triclinic NpAgKS4 (No. 2) | ML-DFT-r2SCAN | effective mass (holes): 2.10 m₀
CsNa14LiIr7F44 (P-1) | ML-DFT-r2SCAN | effective mass (holes): 28.1 m₀
monoclinic Zn3CdI6 (No. 11) | ML-r2SCAN+rVV10 | effective mass (holes): 1.33 m₀
Cu5ZnO6 (C2/m) | ML-DFT-r2SCAN | effective mass (holes): 1.78 m₀